Machine-learning estimates, not calculations

At the estimated HSE06 level, a Hf_O substitution next to a Zr atom occupying a Hf site in monoclinic HfO2 (remark: shallow levels aren't counted) shows a location of ε(+1/0) above the valence band edge of 3.83 eV. At the ML-HSE06 level, the 1NN complex of P substituting for N with an interstitial C atom in wurtzite AlN (remark: shallow levels aren't counted) shows a position of the +1/0 level above the VBM of 2.56 eV. At the estimated HSE06 level, Li on the Hf sublattice paired with the Ta_Hf substitutional defect at nearest-neighbour distance in HfZrO4 (Pc) (an ordered alloy) (remark: shallow levels aren't counted) shows a transition level for +1/0 relative to the VBM of 1.06 eV. At the ML-HSE06 level, B on Al's site next to interstitial F in theta-Al2O3 (C2/m) (remark: shallow levels aren't counted) shows a +1/0 ionization level above the VBM of 0.96 eV. At the surrogate HSE06 level, Te on C's site next to interstitial H in 4H-SiC (remark: shallow levels aren't counted) shows a ε(+1/-1) − E_V of 2.97 eV. At the ML-estimated HSE06 level, Ti on the Mo sublattice and the Be_Mo substitutional defect side by side in molybdenite (MoS2) (P63/mmc) (remark: shallow levels aren't counted) shows a 0/-1 ionization level above the VBM of 0.03 eV. According to ML-estimated HSE06, a complex of a fluorine interstitial and an extra, interstitial gallium atom in wurtzite GaN (P63mc) (remark: shallow levels aren't counted) has a transition level above valence band (+2/0) of 2.57 eV. At the ML-predicted HSE06 level, Ti on the In sublattice immediately neighbouring the Si_O substitutional defect in bixbyite In2O3 (Ia-3) (remark: shallow levels aren't counted) shows a (+7/+5) level measured from the valence band maximum of 1.09 eV. At the surrogate HSE06 level, the As_Si-Fe_i complex in silicon (remark: shallow levels aren't counted) shows a (+2/+1) level measured from the valence band maximum of 0.29 eV. At the ML-estimated HSE06 level, F at an O site next to a Li atom occupying a Si site in α-quartz SiO2 (remark: shallow levels aren't counted) shows a transition level above valence band (+1/0) of 1.29 eV. According to estimated HSE06, the V_B defect paired with an interstitial F atom at nearest-neighbour distance in cubic BN (remark: shallow levels aren't counted) has a -2/-3 ionization level above the VBM of 4.51 eV. According to ML-predicted HSE06, the As_La-Cr_i complex in hexagonal La2O3 (remark: shallow levels aren't counted) has a ε(+6/+5) above the valence band maximum of 1.17 eV. According to surrogate HSE06, the Te_O-Li_i complex in β-Ga2O3 (remark: shallow levels aren't counted) has a E(+5/+3) − E_VBM of 0.61 eV. According to ML-estimated HSE06, Be on Zr's site next to a vacancy of Zr in baddeleyite (ZrO2) (remark: shallow levels aren't counted) has a -2/-4 charge-state transition energy above the VBM of 2.22 eV. According to ML-predicted HSE06, substitutional yttrium on the magnesium sublattice beside cadmium at a magnesium site in rock-salt MgO (remark: shallow levels aren't counted) has a E(0/-1) − E_VBM of 6.45 eV. At the estimated HSE06 hybrid DFT level, vanadium (V, which isn't a vacancy) on Si's site next to interstitial O in zinc-blende SiGe (F-43m) (an ordered alloy) (remark: shallow levels aren't counted) shows a (0/+) donor level above the valence band of 0.21 eV. At the surrogate HSE06 level, the nearest-neighbour pair of one B atom in place of a host C atom and Si at a site normally held by C in diamond (remark: shallow levels aren't counted) shows a transition level above valence band (+1/0) of 0.29 eV. At the ML-estimated HSE06 level, Cl substituting for Ge and Te occupying one Ge site side by side in germanium (remark: shallow levels aren't counted) shows a E(0/-1) − E_VBM of 0.75 eV. According to ML-HSE06, substitutional Sb on the Si site as a nearest neighbour of a single B atom replacing Hf in HfSiO4 (I41/amd) (remark: shallow levels aren't counted) has a transition level above valence band (+1/0) of 0.65 eV. According to ML-estimated HSE06, Al on Sn's site next to S on O's site in cassiterite (SnO2) (remark: shallow levels aren't counted) has a thermodynamic charge transition level (+1/-1) from the valence band of 1.91 eV. At the ML-predicted HSE06 level, one N atom in place of a host O atom in the first coordination shell of one Mn atom in an interstitial position in wurtzite ZnO (remark: shallow levels aren't counted) shows a ε(+1/0) above the valence band maximum of 2.31 eV.